Estimates, from a fitted model

For each compound: ML-estimated Debye temperature [K]; ML-estimated bulk modulus [GPa]; ML-estimated rigidity modulus [GPa]
Sr2Zn2Ga2Cr7Sn2N22 is 520, 142, 73
Cu4Ag4OBr10 is 140, 25.6, 8.5
Li0.88Nb3O0.2N3.8 is 550, 260, 150
BaSnAs is 200, 39.5, 21.4
Fe1.67Ru0.33P is 470, 190, 95
LaSn2Au3 is 170, 85, 25.0
InIr is 230, 182, 49.5
LuPd0.6732Cu0.0068B3.13 [Cmmm] is 540, 199, 128
SnZn3 is 220, 64, 19.6
BaAg2SnS2Se2 is 170, 35.3, 15.0
Ta1.87Fe0.13GeC is 350, 236, 103
GeCo3P is 380, 176, 82
Mg3W2Al18 is 430, 94, 54
Sm2CuGe4O12 [P-1] is 390, 93, 41.7
YCu10.14Ga1.86 is 330, 124, 51
MgZrPt2S2 is 280, 136, 52
Co3SiNi2 is 490, 218, 90
Co2RuSb is 340, 202, 73
LaZn2Sb2 is 240, 59, 27.7
Ni4Sb6.84Sn5.16 is 250, 84, 42.5
ScZn2Nb2Se2O4 is 320, 97, 50
PrNd5Zr3 is 180, 43.9, 20.5
HoGa2Ir is 250, 121, 46.3
Sr2As2Cd3O2 [I4/mmm] is 240, 63, 35.7
SmCl3O12 is 290, 35.0, 14.8
Ti2NiS is 450, 151, 75
BaMn2As0.5P1.5 is 310, 53, 35.5
Sr3Ge3Se2O12 is 360, 67, 32.7
Ti3GaCN is 660, 198, 129
SrLaMnRuO6 is 400, 148, 63
Zn0.6Cd0.4As is 250, 64, 32.0
AlGaSeSO is 280, 36.8, 22.8